Output of a DFT surrogate for known or invented materials (not simulated directly):

Mg0.3125Zn0.6875O/Al0.8125Ga0.1875N on AlN(10−10)
functional: ML-HSE06 + SOC
remark: this method failed a lab check
CBO (Al₀.₈₁₂₅Ga₀.₁₈₇₅N − Mg₀.₃₁₂₅Zn₀.₆₈₇₅O): 1.0 eV

junction between Zn₀.₀₆₂₅Cd₀.₉₃₇₅Se and In₀.₈₁₂₅Ga₀.₁₈₇₅P₀.₇₅Sb₀.₂₅, coherently strained to (110)-oriented GaSb
functional: ML-HSE06 + SOC
remark: this method failed a lab check
CBO (In₀.₈₁₂₅Ga₀.₁₈₇₅P₀.₇₅Sb₀.₂₅ − Zn₀.₀₆₂₅Cd₀.₉₃₇₅Se): 0.0 eV

junction between GaAs and InAs₀.₂₅P₀.₇₅, coherently strained to (001)-oriented In₀.₇₅Ga₀.₂₅As
functional: ML-HSE06 + SOC
remark: this method failed a lab check
CBO (InAs₀.₂₅P₀.₇₅ − GaAs): 0.1 eV

junction between InAs and In₀.₈₇₅Al₀.₁₂₅P, coherently strained to (001)-oriented InP
functional: ML-HSE06 + SOC
remark: this method failed a lab check
CBO (In₀.₈₇₅Al₀.₁₂₅P − InAs): 0.6 eV

junction between Zn₀.₆₂₅Cd₀.₃₇₅S₀.₆₂₅Se₀.₃₇₅ and Si₀.₉₆₈₇₅Sn₀.₀₃₁₂₅, coherently strained to (001)-oriented Si₀.₇₅Ge₀.₂₅
functional: ML-HSE06 + SOC
remark: this method failed a lab check
CBO (Si₀.₉₆₈₇₅Sn₀.₀₃₁₂₅ − Zn₀.₆₂₅Cd₀.₃₇₅S₀.₆₂₅Se₀.₃₇₅): -0.1 eV

junction between Cd₀.₈₇₅Mg₀.₁₂₅S₀.₉₃₇₅Te₀.₀₆₂₅ and In₀.₃₁₂₅Al₀.₆₈₇₅P₀.₈₇₅Sb₀.₁₂₅, coherently strained to (001)-oriented Hg₀.₄₃₇₅Cd₀.₅₆₂₅S
functional: ML-HSE06 + SOC
remark: this method failed a lab check
CBO (In₀.₃₁₂₅Al₀.₆₈₇₅P₀.₈₇₅Sb₀.₁₂₅ − Cd₀.₈₇₅Mg₀.₁₂₅S₀.₉₃₇₅Te₀.₀₆₂₅): 0.5 eV

junction between In₀.₈₁₂₅Ga₀.₁₈₇₅As and In₀.₁₈₇₅Al₀.₈₁₂₅As, coherently strained to (110)-oriented GaSb
functional: ML-HSE06 + SOC
remark: this method failed a lab check
CBO (In₀.₁₈₇₅Al₀.₈₁₂₅As − In₀.₈₁₂₅Ga₀.₁₈₇₅As): 0.8 eV

junction between Hg₀.₅Zn₀.₃₇₅Mg₀.₁₂₅S and Al₀.₉₃₇₅Ga₀.₀₆₂₅As, coherently strained to (110)-oriented GaP₀.₆₈₇₅Sb₀.₃₁₂₅
functional: ML-HSE06 + SOC
remark: this method failed a lab check
CBO (Al₀.₉₃₇₅Ga₀.₀₆₂₅As − Hg₀.₅Zn₀.₃₇₅Mg₀.₁₂₅S): 1.0 eV